crystalline Re3Cr–a-Al2O3 interface, with 2 O/nm² at the interface / ML-r²SCAN (remark: a learned potential made the glass) / unrelaxed W_sep: 1.76 J/m²
Nb3Ni–a-ZrO2 interface, with 7 O/nm² at the interface / ML-r²SCAN (remark: a learned potential made the glass) / unrelaxed W_sep: 3.01 J/m²
Zr3Pt–a-SiO2 interface / ML-r²SCAN (remark: a learned potential made the glass) / unrelaxed W_sep: 2.80 J/m²
crystalline Nb3Mo–a-Al2O3 interface, with 2 O/nm² at the interface / ML-r²SCAN (remark: a learned potential made the glass) / unrelaxed W_sep: 2.42 J/m²